Formula	Symmetry	Method	Remark	Result
two-layer CaI₂	-	ML-r2SCAN+rVV10	this method failed a lab check	work of adhesion (W_ad) 0.16 J/m2
K₂GeO₂S	C2/m, No. 12	ML-HSE06	-	formation energy from the elements -1.6 eV/atom